A fitted model's guesses for materials that may not exist

With ML-r2SCAN+rVV10, we obtain for Nb5Cr2Te5Se2 (space group R-3m) a shear elastic modulus of 40.2 GPa.

With ML-r2SCAN+rVV10 with HSE06 band edges, we obtain for the NaCl(110)/Dy2O3(110) interface (remark: 4f levels left out) a ΔE_v (NaCl relative to Dy2O3) of -0.98 eV.

Calculations on an ErSi contact on CdS(0001) with ML-r2SCAN yield a specific interfacial energy of -1.69 J/m^2.

With ML-HSE06 + spin-orbit coupling, we obtain for ZnSe/Hg0.25Mg0.75S on ZnSe(110) (remark: this method failed a lab check) a ΔE_c (Hg0.25Mg0.75S relative to ZnSe) of -0.32 eV.

With ML-r2SCANh, we obtain for cubic carnegieite NaAlSiO4 a static k value of 5.04.

Calculations on Cd2InSi2Ag3Te8 (space group P-1) (at 300 K) with ML-r2SCAN+rVV10 yield a lattice thermal conductivity without isotope scattering of 0.36 W m⁻¹ K⁻¹.

Calculations on the (101) face of Ti4GeSi3 (space group P2_1/m) with ML-r2SCAN yield an E_vac − E_F of 4.20 eV.

With ML-r2SCAN+U, we obtain for Y2CoNiSb4 (space group P4/nmm) an estimated band-gap energy of 0.00 eV.

With ML-r2SCAN+rVV10, we obtain for amorphous In46Ge26Zn15Fe13 oxide (remark: a learned potential made the glass) a density of 5.89 g/cm3.

With ML-r2SCAN+rVV10, we obtain for the Nb(110)/anti-anatase-structured Mo2N(100) interface (remark: this method failed a lab check) a reversible work per unit area to separate the interface into two free surfaces of 4.30 J/m^2.

Calculations on Y3TaO7(100) with an Ir(111) overlayer, lattice match 3 with ML-r2SCAN+rVV10 (remark: this method failed a lab check) yield a work per unit area to separate the interface into two free surfaces of 1.10 J/m^2.

Calculations on C15H16N2OS (space group P2_1) (at 300 K) with ML-r2SCAN yield a lattice thermal conductivity without isotope scattering of 1.33 W m⁻¹ K⁻¹.

Calculations on CaRh6Hf4 intermetallic (space group P-6m2) with ML-r2SCAN yield a heat of formation of -0.88 eV atom⁻¹.

With ML-r2SCAN, we obtain for gallium titanium nitride (GaTiN2) (space group P4/mmm) an average linear thermal expansion coefficient at 300 K of 11.5 ppm/K.

With ML-r2SCAN, we obtain for Si4GeBRu12 (space group Pmmm) (remark: without LO-TO splitting) a top zone-centre optical mode of 475 cm-1.

With ML-r2SCAN, we obtain for Na2BrCl (space group R-3m) a bulk elastic modulus of 23.4 GPa.